Task: estimate the ML-r2SCAN+rVV10 result for triclinic cesium potassium indium chloride Cs₂KInCl₆ (space group P1).
Answer: effective mass (holes) 9 m_e

Q: What does ML-r2SCAN+U give for cubic Ni₃B₇O₁₃I boracite (T/K = 300)?
A: The phonon thermal conductivity of the isotopically pure crystal is 2.5 W/(m K).

Q: What does ML-DFT (r2SCAN) give for hexagonal La-Pt-In compound La₂Pt₇In₁₂ (space group P6̄)?
A: The ωp is 3.3 eV.

Q: What does ML-DFT (r2SCAN) give for the (21-31) surface of ScAuAl (space group P-62m)?
A: The γ_surf is 1.5 J/m².